Estimated by a model fitted to DFT

ML-r2SCAN+rVV10 predicts that a ZrTe (10-11) (P-6m2)/Al (111) (Fm-3m) stack has a work of separation (WoS) of 2.1 J/m².